Crystal, Space group, System, Functional, Result
AgIn₄AlSe₈, P-42m, at 300 K, ML-r²SCAN+rVV10, lattice thermal conductivity in 100 nm grains 1.11 W/(m K)
Li₃Sb₁₇S₂₇, P1, -, ML-DFT-HSE06, predicted least direct gap 1.89 eV
MnCuAu6, C2/m, -, ML-DFT-r2SCAN, hydrostatic bulk modulus 146 GPa
(01-12)-oriented BaCd₂V₂O₈ surface, R-3, -, ML-DFT-r2SCAN, filled surface states above valence top 0.307 eV
(001)-oriented ordered AsTe₀.₅Se₂.₅ surface, Cmcm, from the bulk band edges, ML-DFT-HSE06, electron affinity 4.62 eV
Ti₃Co₅P₄, Pm, -, ML-DFT-r2SCAN, spin polarisation of current 24 %
Sc2Rh5GaSi2, P4/mbm, -, ML-DFT-r2SCAN, resistivity times mean free path along best axis 8.0 ×10⁻¹⁶ Ω m²
PtZn₅, Cmmm, -, ML-DFT-r2SCAN, elastic constant (C11) 172 GPa
Li₆CuBiS₅, P2₁, -, ML-DFT-HSE06, predicted least direct gap 2.13 eV
PbAlPO₅, P3₁21, -, ML-DFT-r2SCAN, minimum lattice thermal conductivity 1.04 W/(m K)
RuZr₂O₆, C2, -, ML-DD-r²SCANH with spin-orbit coupling, excess of the least direct gap over the band gap by DD-r2SCANH 0.052 eV
Ba₂₄Sc₁₀Bi₉Se₁₂N₁₁, R-3m, -, ML-DFT-r2SCAN, interband ε2 (0.75 eV) 2.94
HfPd12Si3, R-3, -, ML-DFT-r2SCAN, least unscreened plasma energy over polarisations 2.63 eV
Gd₃CuN, Cmcm, -, ML-DFT-r2SCAN, net magnetic moment 2.266 μB/atom
K₇Fe₄Se₆S₂O₂₆, P-1, -, ML-r²SCAN+U, electron density of states mass 13.1 m_e
FeP10, P-1, -, ML-r²SCAN with spin–orbit coupling, valence spin splitting 0.00 meV